# Surrogate-model predictions for possibly hypothetical materials (not calculations)

ML-r2SCAN gives Br7 Cl1 Pd4 (P6$_{4}$22) an energy of formation of -0.4 eV per atom.